Predictions of a model fitted to DFT for real and hypothetical materials.

## crystalline Al$_3$V/amorphous HfSiO$_4$ interface, interfacial oxygen 7 nm⁻²
ML-DFT (r2SCAN) results
remark: a learned potential made the glass
unrelaxed interfacial separation energy per unit area: 1.6 J m-2

## Ta7Ti4N12 [Cmmm]
ML-DFT (r2SCAN) results
remark: without LO-TO splitting
highest phonon wavenumber at q = 0 (without LO–TO splitting): 657 cm^-1

## C18H16N4Pt [C2/c], (10-1) surface
ML-DFT (r2SCAN) results
valence band maximum below the vacuum level: 4.9 eV

## AlGaN$_2$(10$\bar{1}$0)/PtGe$_2$ interface
ML-DFT (r2SCAN) results
γ$_{int}$: 1.6 J m-2

## amorphous Hf81Si13Bi6 oxide
ML-r2SCAN+rVV10 results
remark: a learned potential made the glass
formation energy: -3.5 eV per atom

## molybdenum containing dissolved lithium at 700 kelvin
ML-DFT (r2SCAN) results
Gibbs free energy of grain boundary segregation: -0.6 eV

## Mn$_9$Ga$_{10}$Re$_6$Si$_{15}$ [R$\bar{3}$, rhombohedral], Mn–Si antisite pair, charge: 0
ML-DFT (r2SCAN) results
site-exchange energy for two neighboring atoms: 1.5 eV

## Be3Cd2Hg5Se10 [P42/m], Se on Hg's site
ML-hybrid DFT (HSE06) results
remark: further charges may be stable
charge-state transition level (0/−1) referenced to the VBM: 1.4 eV

## PNF$_2$ [Cmc2$_1$, orthorhombic]
ML-r2SCAN and r2SCAN+rVV10 results
high-frequency dielectric constant: 2.2

## Ag$_2$InGaSe$_2$O$_2$ [P1, triclinic]
ML-HSE06 with spin-orbit coupling results
estimated E$_{gap}$: 1.0 eV

## amorphous Hf58Ge31Ta11 oxide
ML-r2SCAN+rVV10 results
remark: a learned potential made the glass
mass density (ρ): 7.6 g cm⁻³

## C7H6NNaO3S2 [P212121]
ML-hybrid DFT (HSE06) results
estimated E$_{gap}$: 3.5 eV

## hexagonal BaNiO₃ (101̄0) on a rhombohedral Ca₂AsI (0001) substrate
ML-r2SCAN+rVV10 with HSE06 band edges results
valence-band offset (BaNiO$_3$ minus Ca$_2$AsI): -0.6 eV

## Cs$_9$In$_5$Si$_7$O$_{26}$(101) surface [P1, triclinic], from the bulk band edges
ML-hybrid DFT (HSE06) results
valence band maximum below the vacuum level: 5.9 eV

## Co$_2$SnSe$_2$S(100) surface [Cmc2$_1$, orthorhombic]
ML-r2SCAN+rVV10 results
valence band maximum below the vacuum level: 5.0 eV

## C$_{22}$H$_{32}$CdN$_{12}$O$_{10}$ [P$\bar{1}$, triclinic], evaluated at temperature T = 300 K
ML-r2SCAN+rVV10 results
k$_L$ (no isotope scattering): 1.4 W/mK

## crystalline MoVN$_2$/amorphous ZrO$_2$ interface
ML-DFT (r2SCAN) results
remark: a learned potential made the glass
unrelaxed interfacial separation energy per unit area: 2.1 J m-2

## Ti$_2$Au$_3$Al [Cmmm, orthorhombic]
ML-DFT (r2SCAN) results
estimated E$_{gap}$: 0.0 eV

## CsCaSb(001) surface [P4/nmm, tetragonal]
ML-r2SCAN+rVV10 results
valence band maximum below the vacuum level: 2.4 eV

## IrPd$_2$In$_3$ [P$\bar{3}$m1, trigonal]
ML-DFT (r2SCAN) results
K$_0$: 152 GPa

## Sr$_2$Si [Pnma, orthorhombic], Al substituting for Si, in the growth limit that most favours this defect
ML-r2SCAN with HSE06 band edges results
remark: further charges may be stable
midgap formation energy: 0.5 eV

## amorphous In64Zn19Ta17 oxide
ML-r2SCAN+rVV10 results
remark: a learned potential made the glass
formation energy: -2.0 eV per atom

## Ba$_8$Y$_3$BiSb$_4$O$_{24}$ [Pm$\bar{3}$m, cubic]
ML-r2SCAN+rVV10 results
formation energy from the elements: -2.8 eV per atom

## Lu2GeO5 [C2/c], (11-1) surface
ML-DFT (r2SCAN) results
valence band maximum below the vacuum level: 6.6 eV

## amorphous Si53Ti38Y9 oxide
an ML model of a learned potential results
mass density (ρ): 3.1 g cm⁻³

## tetragonal Ti$_2$N(110) contact on cubic GaP(110)
ML-r2SCAN+rVV10 with HSE06 band edges results
remark: this method failed a lab check
n-type barrier height: 1.3 eV

## RbY$_2$Cu$_3$S$_5$ [Cmcm, orthorhombic]
ML-r2SCAN+rVV10 results
remark: without LO-TO splitting
highest phonon wavenumber at q = 0 (without LO–TO splitting): 352 cm^-1

## Dy$_2$Te$_6$O$_{15}$ [P$\bar{6}$m2, hexagonal], Pd substituting for Te
ML-hybrid DFT (HSE06) results
remark: further charges may be stable; 4f levels left out
charge-state transition level (0/−1) referenced to the VBM: 1.2 eV

## GaTeBr [Pnnm, orthorhombic], Cr substituting for Ga
ML-hybrid DFT (HSE06) results
remark: further charges may be stable
charge-state transition level (0/−1) referenced to the VBM: 1.2 eV

## Rb5NaO2Se [P4/mmm], O vacancy
ML-DD-RSH-CAM results
remark: further charges may be stable
charge-state transition level (0/−1) referenced to the VBM: 3.8 eV

## Ba [P6$_3$/mmc, hexagonal], Mg at infinite dilution
ML-DFT (r2SCAN) results
enthalpy of solution from the pure element: 0.3 eV

## a-Ge$_{0.23}$Te$_{0.45}$Se$_{0.32}$
ML-r2SCAN+rVV10 results
remark: a learned potential made the glass
formation energy: 0.0 eV per atom